1. monolayer h-BN on Co(10-10): ML-r2SCAN+rVV10 with HSE06 band edges (remark: this method failed a lab check) electron barrier height 2.43 eV
2. single-layer PbI₂/W(110) interface: ML-r2SCAN+rVV10 with HSE06 band edges (remark: this method failed a lab check) electron barrier height 1.06 eV
3. single-layer SnS/RhTe₂ interface: ML-r2SCAN+rVV10 with HSE06 band edges (remark: this method failed a lab check) electron barrier height 1.53 eV
4. single-layer InSe/PdBi₂ interface: ML-r2SCAN+rVV10 with HSE06 band edges (remark: this method failed a lab check) electron barrier height 0.08 eV
5. single-layer GaTe/graphite interface: ML-r2SCAN+rVV10 with HSE06 band edges (remark: this method failed a lab check) electron barrier height 1.05 eV
6. single-layer GeSe/Cu(100) interface: ML-r2SCAN+rVV10 with HSE06 band edges (remark: this method failed a lab check) electron barrier height 0.81 eV
7. single-layer GaSe/TiS₂ interface: ML-r2SCAN+rVV10 with HSE06 band edges (remark: this method failed a lab check) electron barrier height 2.39 eV
8. single-layer InSe/IrO₂(110) interface: ML-r2SCAN+rVV10 with HSE06 band edges (remark: this method failed a lab check) electron barrier height 0.96 eV